Within ML-r2SCAN+rVV10, Th2PtSb (#38) is found to have an ε2^inter(3 eV) of 12.6.
Within ML-r2SCAN, InNa3Ru4 (#166) is found to have an ε2^inter(3 eV) of 12.5.
Within ML-r2SCAN+rVV10, Ba2LaYS4 (P2/m) is found to have an ε2^inter(3 eV) of 0.516.
Ti2ZrGe2 (#127) was studied in ML-r2SCAN, where its ε2^inter(3 eV) equals 14.0.
Within ML-r2SCAN, NiPdSrIn (F-43m) is found to have an ε2^inter(3 eV) of 6.36.
Within ML-r2SCAN, AlInCu3Sn4 (#31) is found to have an ε2^inter(3 eV) of 11.8.
CuPd8 (#139) was studied in ML-r2SCAN, where its ε2^inter(3 eV) equals 9.7.
Sc4Rh2CoGa (#166) was studied in ML-r2SCAN, where its ε2^inter(3 eV) equals 11.1.
Ta4GaMo4W3 (Pmmm) was studied in ML-r2SCAN, where its ε2^inter(3 eV) equals 22.1.
IrNiB2 (Pmn21) was studied in ML-r2SCAN, where its ε2^inter(3 eV) equals 14.7.
Rh2PdGa (#123) was studied in ML-r2SCAN, where its ε2^inter(3 eV) equals 12.9.
Ca2Ag3Si (#8) was studied in ML-r2SCAN, where its ε2^inter(3 eV) equals 7.28.
IrMgTm2 (Pnma) was studied in ML-r2SCAN, where its ε2^inter(3 eV) equals 12.0.
NiTiCuGe (#216) was studied in ML-r2SCAN, where its ε2^inter(3 eV) equals 17.9.
Within ML-r2SCAN, Sr3Cu2Pt (#47) is found to have an ε2^inter(3 eV) of 7.10.
ScCaIrZn (#216) was studied in ML-r2SCAN, where its ε2^inter(3 eV) equals 10.8.
Er2IrAgGa4 (Amm2) was studied in ML-r2SCAN, where its ε2^inter(3 eV) equals 14.1.
TmRh3N (Pm-3m) was studied in ML-r2SCAN, where its ε2^inter(3 eV) equals 14.9.
Hf2TaMn2 (#71) was studied in ML-r2SCAN, where its ε2^inter(3 eV) equals 16.9.
LiMo3S3 (#176) was studied in ML-r2SCAN+rVV10, where its ε2^inter(3 eV) equals 15.4.
La2Ru2Co (#15) was studied in ML-r2SCAN, where its ε2^inter(3 eV) equals 20.2.
Mg2CoGe (#160) was studied in ML-r2SCAN, where its ε2^inter(3 eV) equals 10.6.
Within ML-r2SCAN, ZrRhAl (P-62c) is found to have an ε2^inter(3 eV) of 15.8.
Sr2Ga10Co6P7Au12 (#174) was studied in ML-r2SCAN, where its ε2^inter(3 eV) equals 15.9.
NbRhIr (#63) was studied in ML-r2SCAN, where its ε2^inter(3 eV) equals 31.6.
Cu6AuTh2 (#44) was studied in ML-r2SCAN, where its ε2^inter(3 eV) equals 11.8.
Ac4Bi (#114) was studied in ML-r2SCAN, where its ε2^inter(3 eV) equals 9.7.
Sr2Ni4AgP3 (P-4m2) was studied in ML-r2SCAN, where its ε2^inter(3 eV) equals 7.17.
Within ML-r2SCAN, Sr2Pd3Ge4Si (#115) is found to have an ε2^inter(3 eV) of 9.8.
ZrTi5C6 (#12) was studied in ML-r2SCAN, where its ε2^inter(3 eV) equals 15.4.
Within ML-r2SCAN, FeW2Mo (#225) is found to have an ε2^inter(3 eV) of 23.1.
Within ML-r2SCAN, Ni2Ge5 (#15) is found to have an ε2^inter(3 eV) of 20.6.